# Surrogate-model predictions for possibly hypothetical materials (not first-principles results)

[ML-r2SCAN meta-GGA] SrRhAlSi2 in Amm2, orthorhombic: Drude plasma energy ħΩ_p = 4.09 eV
[ML-r2SCAN meta-GGA] YCa4Mg15 in P4/mmm: predicted band gap = 0.00 eV